SiBiSb2 (R-3m, rhombohedral); ML-r²SCAN+rVV10; heat of formation with spin-orbit effects included: 0.16 eV atom⁻¹